Output of a DFT surrogate for materials that may not exist (not simulated directly):

With ML-r2SCAN+rVV10 with HSE06 band edges, we obtain for monolayer TiS3 on Sc(10-10) (remark: this method failed a lab check) an electron barrier of -0.01 eV. Calculations on 1L SnS/Nb2CS2 with ML-r2SCAN+rVV10 with HSE06 band edges (remark: this method failed a lab check) yield an electron barrier of 1.90 eV. Calculations on 1L ZrSe3/Cu(100) with ML-r2SCAN+rVV10 with HSE06 band edges (remark: this method failed a lab check) yield an electron barrier of 0.27 eV. With ML-r2SCAN+rVV10 with HSE06 band edges, we obtain for 1L SnSe/Pt(111) (remark: this method failed a lab check) an electron barrier of 0.87 eV. Calculations on 1L GaTe/Cd(10-10) with ML-r2SCAN+rVV10 with HSE06 band edges (remark: this method failed a lab check) yield an electron barrier of 0.53 eV. With ML-r2SCAN+rVV10 with HSE06 band edges, we obtain for monolayer SnS on Ir(110) (remark: this method failed a lab check) an electron barrier of 0.72 eV. With ML-r2SCAN+rVV10 with HSE06 band edges, we obtain for 1L BiOBr/PtTe2 (remark: this method failed a lab check) an electron barrier of -0.28 eV. Calculations on 1L PdSe2/TiN(100) with ML-r2SCAN+rVV10 with HSE06 band edges (remark: this method failed a lab check) yield an electron barrier of 0.66 eV. With ML-r2SCAN+rVV10 with HSE06 band edges, we obtain for monolayer SnSe on Re(10-10) (remark: this method failed a lab check) an electron barrier of 0.55 eV. With ML-r2SCAN+rVV10 with HSE06 band edges, we obtain for monolayer HfSe2 on VTe2 (remark: this method failed a lab check) an electron barrier of 0.27 eV. Calculations on 1L InSe/Hf(0001) with ML-r2SCAN+rVV10 with HSE06 band edges (remark: this method failed a lab check) yield an electron barrier of 0.98 eV. Calculations on 1L MoSe2/TiSe2 with ML-r2SCAN+rVV10 with HSE06 band edges (remark: this method failed a lab check) yield an electron barrier of 1.54 eV.